Estimated by a model fitted to DFT

We ran ML-predicted HSE06 on interstitial C next to interstitial F in monoclinic HfO2 (remark: shallow levels aren't counted) and found that its ε(+3/+1) referenced to the valence band edge is 2.93 eV. We ran ML-estimated HSE06 on interstitial H next to interstitial Mn in zircon, ZrSiO4 (remark: shallow levels aren't counted) and found that its transition level above valence band (0/-1) is 5.27 eV.